Ba₃TaP₃O (010) surface (Pnma, orthorhombic), from the bulk band edges by ML-HSE06 → IP 3.45 eV